Machine-learning estimates, not calculations

Q: What does estimated r2SCAN+rVV10 give for a film of Ni (100) on BaZnOS (011) (remark: this method failed a lab check: work of separation)?
A: The ideal work of separation is 1.63 J/m².

Task: estimate the estimated r2SCAN+rVV10 result for a film of Nb$_{5}$Ge$_{3}$ (101) on TaO$_{2}$ (100).
Answer: ideal work of separation 2.41 J/m²

Task: estimate the estimated r2SCAN+rVV10 result for a film of Sc$_{3}$InN (110) on KYS$_{2}$ (10$\bar{1}$4) (remark: this method failed a lab check: work of separation).
Answer: ideal work of separation 1.1 J/m²

Q: What does estimated r2SCAN+rVV10 give for Pm-3m Ni3Ge(110) on I23 Bi12GeO20(110) (remark: this method failed a lab check: work of separation)?
A: The ideal work of separation is 1.69 J/m².

Q: What does estimated r2SCAN+rVV10 give for P4/mmm CoPt(101) on Cmcm V2B3(010)?
A: The ideal work of separation is 4.59 J/m².

Task: estimate the estimated r2SCAN+rVV10 result for Pmmn RuB2(110) on Pm-3m ScF3(110) (remark: this method failed a lab check: work of separation).
Answer: ideal work of separation 0.98 J/m²

Q: What does estimated r2SCAN+rVV10 give for a film of MgAu (111) on TiIr$_{3}$ (111)?
A: The ideal work of separation is 2.9 J/m².

Q: What does estimated r2SCAN+rVV10 give for a film of ScPd$_{3}$ (111) on hexagonal Co (10$\bar{1}$0)?
A: The ideal work of separation is 3.47 J/m².